At the ML-DFT-r2SCAN level, a F1 Mn2 Na1 O4(001) slab [Pmmn] shows an ionization potential of 5.32 eV.